Neural-network predictions for possibly hypothetical materials (not simulated directly).

Crystal, Space group, System, Theory, Remark, Result
Hf5Al3N(10-10) covered by monoclinic MoO2(10-1), -, -, ML-r2SCAN+rVV10, this method failed a lab check, work of separation (WoS) 3.2 J/m2
Ca2Ir4SnSi3, P-4m2, -, ML-r2SCAN, -, ω_p 4.0 eV
SrTiO3(100)/BaCu2S2(001) heterostructure, -, -, ML-r2SCAN+rVV10 with HSE06 band edges, -, ΔE_v (SrTiO3 relative to BaCu2S2) -2.4 eV
RbBiC2O6, P2_1, -, ML-rev-vdW-DF2, -, estimated electronic band gap 4.0 eV
Al0.6Hf0.4O1.24N0.31 on a 1L WSe2 substrate, -, -, ML-r2SCAN with hybrid band edges, a learned potential made the glass; this method failed a lab check, electron tunneling barrier 1.4 eV
Co4TiSiO8, Fmm2, -, ML-r2SCANh, -, E_form -2.1 eV per atom
YIr2/SiGe(110), -, -, ML-r2SCAN, -, interfacial energy 0.1 J/m2
Mg3BaO4, Cm, Sc incorporated on the Mg sublattice, ML-r2SCAN with HSE06 band edges, further charges may be stable, charge-state transition level (+1/0) referenced to the VBM 4.0 eV
HgAgZnAsS4, Pmc2_1, -, ML-r2SCAN+rVV10, -, E_form -0.3 eV per atom
AlAs(110)/Cs2HgO2(001) heterostructure, -, -, ML-r2SCAN+rVV10 with HSE06 band edges, -, ΔE_v (AlAs relative to Cs2HgO2) -0.8 eV
magnesium metastannate (MgSnO3), R-3, Sb incorporated on the Sn sublattice, "an ML model of the study of a defect (r2SCAN, against HSE06's band edges, with one trapped carrier's self-interaction removed)", further charges may be stable, "defect formation energy E_f (E_F at midgap, most favorable chemical potentials) -1.1 eV"
AlAu2Ni5 (211), Pbam, -, ML-r2SCAN, -, surface energy 1.7 J/m2
Ta2C(01−11) with a Cu(111) overlayer, -, -, ML-r2SCAN+rVV10, this method failed a lab check, interfacial cleavage energy 3.4 J/m2
ThNBr bilayer, -, -, ML-r2SCAN+rVV10, this method failed a lab check, reversible work of separation per unit interface area 0.37 J/m2
Cd4HgSe5, R3m, -, ML-r2SCAN, -, electronic dielectric permittivity ε_el (r2SCAN meta-GGA) 7.8
MgScHfN3, C2/m, -, ML-r2SCAN, -, ε(0) 49
magnesium cobalt sulfide (MgCo2S4), Fd-3m, Cu incorporated on the Mg sublattice, ML-r2SCAN+rVV10 with HSE06 band edges, further charges may be stable, charge-state transition level (+1/0) referenced to the VBM 0.5 eV
Cu(111) on Cu3TaS4(110), -, -, ML-r2SCAN+rVV10 with HSE06 band edges, this method failed a lab check, E_c − E_F at the interface 1.3 eV
PbTiO3/AgTaO3 on LaAlO3(001), -, -, an ML model of a dielectric-dependent hybrid + spin-orbit coupling, this method failed a lab check, ΔE_v (PbTiO3 relative to AgTaO3) 0.5 eV
InAuMg, I4/mmm, -, ML-r2SCAN, -, ω_p 7.1 eV
SnZn2W4Ge, P4/mmm, -, ML-r2SCAN+rVV10, -, E_form 0.2 eV per atom
NdGa11, Pmma, -, ML-r2SCAN, -, bulk elastic modulus 67 GPa
"Al0.625Ga0.375As0.9375P0.0625/In0.1875Al0.0625Ga0.75P heterojunction, pseudomorphic on GaAs(001)", -, -, ML-HSE06 + spin-orbit coupling, this method failed a lab check, ΔE_v (Al0.625Ga0.375As0.9375P0.0625 relative to In0.1875Al0.0625Ga0.75P) 0.0 eV
rubidium ruthenate (Rb2RuO4), P2_1/c, -, ML-r2SCAN, -, "average lattice thermal conductivity κ_L at 300 K without isotope scattering (Boltzmann transport equation, r2SCAN) 0.7 W/(m K)"